Machine-learning estimates, not calculations

| Formula | System | Method | Remark | Result |
|---|---|---|---|---|
| 4H-SiC | complex of a Cl_C substitution and a Cr interstitial | estimated HSE06 | shallow levels aren't counted | distance of the +5/+4 level below the conduction band 3.11 eV |
| monoclinic ZrO2 | Ge on Zr's site next to Sn on Zr's site | ML-predicted HSE06 | shallow levels aren't counted | charge transition level (-2/-4) below the conduction band minimum 0.75 eV |